Estimates, from a fitted model

# ML-estimated electronic permittivity; ML-estimated heat conductivity [W/(m K)]; ML-estimated band gap energy [eV]
Cd0.92Zn0.08O: 5.2 4.75 2.59
Hf2V2O9: 4.1 6.1 3.24
Ba3CdZr4O12 (Im-3): 4.3 2.41 4.62
RbCuF3 (rubidium copper trifluoride): 2.6 2.03 3.24
La0.1Pr0.9Br3: 4.1 0.55 4.71
Cd2W2Cl2O5: 4.5 2.25 2.03
Li2FeCl5: 3.6 1.66 2.32
Rb3SbS3: 3.7 0.74 2.82